Estimates, from a fitted model

# ML-estimated mean atomic volume [Å³]; ML-estimated Debye temperature [K]; ML-estimated enthalpy of formation [eV per atom]; ML-estimated heat conductivity [W/(m K)]; ML-estimated melting point T_m [K]
CrKP2O7 12.74, 480, -2.5, 3.57, 1400
Cr5P5Cl3 16.33, 360, -0.74, 5.4, 1300
Ga1.98Fe0.02O3 10.42, 560, -2.3, 12.2, 2000
MgAlEu 26.7, 260, -0.30, 6.5, 1100
Cu3Nb4O12 12.36, 370, -2.3, 2.01, 1500
BaCdF4 16.01, 280, -3.3, 1.63, 1300
AlH15I3N5 13.61, 220, -0.47, 1.36, 510
P2Te2O3 22.5, 180, -1.1, 3.11, 610
Rb0.2Tl0.8Br 35.5, 110, -1.1, 0.380, 660
ZrGe1.95Sn0.05Ni2 14.73, 350, -0.63, 24.6, 1700
NaMnAsO3 13.93, 360, -1.8, 1.86, 1100
CuAl0.81Ga0.19Te2 27.0, 230, -0.44, 3.75, 1200
MgH8I2O12 10.02, 350, -0.9, 1.50, 560
Cs2ZnSn2S6 29.7, 180, -1.0, 0.74, 1000
ZnTa9Cs2Se9 24.4, 170, -0.8, 0.99, 1700
Nd2Co2GaN 17.54, 290, -0.71, 2.52, 1500
Na2La2Lu2TeO10 (P21/c) 13.79, 400, -3.0, 1.59, 2000
MnHgSe4C4P4 23.8, 170, 0.18, 2.02, 700
ZnC5PO5 15.31, 300, -0.9, 3.43, 820
Ce0.76Y0.24O1.9 13.39, 460, -3.8, 7.2, 2700
Al4Hf2Ge5 17.75, 350, -0.39, 19.4, 1300
Na4P2WO10 12.71, 400, -2.5, 1.63, 1100
Bi6MgO10 15.60, 250, -1.4, 1.25, 1200
Ca2ZnP2(H2O5)2 9.98, 490, -2.3, 1.54, 1100
TlCuZrCl7 26.3, 160, -1.5, 0.69, 700
InNdSb2 28.2, 220, -0.75, 13.0, 1300
AgAsF6 14.02, 180, -2.0, 1.07, 450
Tb4C3O12 11.75, 430, -2.9, 2.16, 1700
K4H3O2N2I 19.49, 210, -1.0, 1.17, 730
Cd3CBr6O20 15.37, 230, -0.34, 1.18, 600
Ba5Al2Sc2IrClO13 14.85, 380, -3.1, 2.18, 1900
GeSrZn 24.7, 290, -0.53, 2.79, 1300